Estimated by a model fitted to DFT

surrogate r²SCAN+rVV10 gives BaMg2Sb2(0001) [P-3m1] on top of indium monoselenide (0001) [P63/mmc] a W_sep of 0.33 J/m2.